Learned estimates of DFT results for real and hypothetical materials (not calculations)

Calculations on the (100) surface of GeNbSe6 (Pm) with ML-r²SCAN+rVV10 yield a surface energy of 0.20 J/m2.
Calculations on the (010) surface of CoLa2O14S2Te2 (P-1) with ML-r²SCAN+U yield a surface energy of 0.41 J/m2.